# Properties predicted by machine learning for known or invented materials (not simulated directly)

According to ML-r²SCAN, Bi3Ca8Hf6Si (Cmmm) has a largest principal value of ωp of 2.67 eV.